Learned estimates of DFT results for possibly hypothetical materials (not first-principles results)

TaO(PO₄) (tantalum oxyphosphate) [Pnma, #62], (101) surface | ML-r2SCAN meta-GGA | ionization energy 8.36 eV